Surrogate-model predictions for materials that may not exist (not calculations):

When monoclinic O₁₆H₁₄Cl₂CuN₄Te₂ in P2₁/c is calculated with ML-r²SCAN+rVV10, the second-order elastic constant C66 is 13 GPa.